{"compound": "LaTe on InGaAs2(001)", "method": "ML-r2SCAN", "interface energy E_int [J m-2]": 0.0}
{"compound": "NbCrN on BeTe(001)", "method": "ML-r2SCAN", "interface energy E_int [J m-2]": 0.3}
{"compound": "BeTe(110) covered by V3Ir", "method": "ML-r2SCAN", "interface energy E_int [J m-2]": 1.6}
{"compound": "O-terminated diamond(100) covered by Ni2In", "method": "ML-r2SCAN", "interface energy E_int [J m-2]": -1.9}
{"compound": "AlGaSb2(001) covered by VP", "method": "ML-r2SCAN", "interface energy E_int [J m-2]": 1.4}
{"compound": "BP(001) covered by TiSb2", "method": "ML-r2SCAN", "interface energy E_int [J m-2]": 1.3}
{"compound": "V3Si on BAs(001)", "method": "ML-r2SCAN", "interface energy E_int [J m-2]": 1.2}
{"compound": "AlAs(110) covered by HfRh", "method": "ML-r2SCAN", "interface energy E_int [J m-2]": 0.5}
{"compound": "BAs(001) covered by PtCoO2", "method": "ML-r2SCAN", "interface energy E_int [J m-2]": -2.2}
{"compound": "H-terminated diamond(111) covered by Eu", "method": "ML-r2SCAN", "interface energy E_int [J m-2]": -0.5}
{"compound": "ZnO(000-1) covered by Hf2Ga3", "method": "ML-r2SCAN", "interface energy E_int [J m-2]": -2.7}
{"compound": "GaN(000-1) covered by Ti5Si3", "method": "ML-r2SCAN", "interface energy E_int [J m-2]": 0.4}